Estimated by a model fitted to DFT

Pm3̄m SrHg(111) deposited on R3̄m PdCoO₂(011̄2) was studied in estimated r²SCAN+rVV10, where its separation work equals 2.09 J/m².

P6₃/mmc Re(101̄1) deposited on Pnma ZrGe(001) was studied in estimated r²SCAN+rVV10, where its separation work equals 3.97 J/m².

Within estimated r²SCAN+rVV10, Fm3̄m ScAs(100) deposited on Fm3̄m CdF₂(110) (remark: this method failed a lab check: work of separation) is found to have a separation work of 1.43 J/m².

Within estimated r²SCAN+rVV10, the V(110)–WSi₂(110) (molybdenum disilicide type) interface (remark: this method has passed no lab check, and failed one on pairs that react) is found to have an ideal work of separation (W_sep) of 5.04 J/m².

Pnma Ir2Si(010) on F-43m GaSb(110) was studied in estimated r²SCAN+rVV10 (remark: this method failed a lab check: work of separation), where its separation work equals 2.26 J/m².

Within estimated r²SCAN+rVV10, Fm3̄m NiSi₂(110) deposited on P4/mbm Nb₃B₂(100) is found to have a separation work of 3.63 J/m².

R3̄m PdCoO₂(011̄5) deposited on Pnma SrCaSi(001) was studied in estimated r²SCAN+rVV10 (remark: this method failed a lab check: work of separation), where its separation work equals 2.57 J/m².

P2₁2₁2₁ BaSiO₃(001) deposited on P3̄m1 SnS₂(0001) was studied in estimated r²SCAN+rVV10, where its separation work equals 0.29 J/m².

Within estimated r²SCAN+rVV10, the Nb(110)–TaN-ended TaN(101̄1) (tungsten carbide structure) interface (remark: this method has passed no lab check, and failed one on pairs that react) is found to have an ideal work of separation (W_sep) of 4.58 J/m².

Within estimated r²SCAN+rVV10, Fm3̄m YB₁₂(110) deposited on I4/mcm Ta₅Ge₃(110) is found to have a separation work of 5.17 J/m².

Within estimated r²SCAN+rVV10, I4/mmm In(101) deposited on Fd3̄m NdMg₂(110) is found to have a separation work of 1.83 J/m².

I4₁/amd Sn(110) deposited on P3̄m1 CaZn₂As₂(0001) was studied in estimated r²SCAN+rVV10 (remark: this method failed a lab check: work of separation), where its separation work equals 0.74 J/m².

Within estimated r²SCAN+rVV10, Fm3̄m PrH₂(111) deposited on Pmmn RuB₂(100) is found to have a separation work of 2.45 J/m².

P6₂22 NbGe₂(101̄1) deposited on P4/nmm InBi(001) was studied in estimated r²SCAN+rVV10, where its separation work equals 1.2 J/m².

Within estimated r²SCAN+rVV10, Ibam V₆Si₅(010) deposited on Pm3̄m ZrRu(110) is found to have a separation work of 4.21 J/m².

Cmcm VB(001) deposited on R3̄m MoB₂(101̄1) was studied in estimated r²SCAN+rVV10, where its separation work equals 5.03 J/m².